Machine-learning estimates, not calculations

1. polar orthorhombic HfO2, substitutional Cd on the Hf sublattice beside a Br atom occupying an O site: estimated HSE06 binding energy with the Fermi level at mid-gap 1.14 eV
2. 4H-SiC [P63mc], Sn on C's site next to vanadium (V, which isn't a vacancy) on Si's site: ML-estimated HSE06 (remark: shallow levels aren't counted) (0/+) level relative to the valence band maximum 1.43 eV